A fitted model's guesses for known or invented materials.

Calculations on the (021) surface of NaBa3SiS3 (Pban) with ML-r2SCAN+D4 yield an IP of 2.73 eV.

With ML-r2SCAN, we obtain for the (010) surface of orthorhombic CdAsI (Cmcm) an IP of 5.18 eV.

With ML-r2SCAN+rVV10, we obtain for the (010) surface of triclinic ordered AlGe0.5Si0.5Te3 (P1) an IP of 5.29 eV.

Calculations on the (021) surface of MnWO4 (Cmcm) with ML-r2SCAN yield an IP of 6.10 eV.